Neural-network predictions for real and hypothetical materials (not first-principles results).

ML-HSE06+SOC run on InAs0.3125P0.6875/Al0.9375Ga0.0625As on In0.125Ga0.875As(001) (remark: this method failed a lab check) finished: electron barrier from the first layer into the second = 0.50 eV
ML-HSE06+SOC run on InGaAs (In content 18.75%)/MgSSe (Se content 6.25%), pseudomorphic on ZnSe(001) (remark: this method failed a lab check) finished: electron barrier from the first layer into the second = 0.74 eV
ML-HSE06+SOC run on In0.625Ga0.375As0.6875P0.3125/In0.8125Ga0.1875P on InP(001) (remark: this method failed a lab check) finished: electron barrier from the first layer into the second = 0.27 eV
ML-HSE06+SOC run on Ge/ZnSeTe (Te content 12.5%), pseudomorphic on GaAs(110) (remark: this method failed a lab check) finished: electron barrier from the first layer into the second = 0.10 eV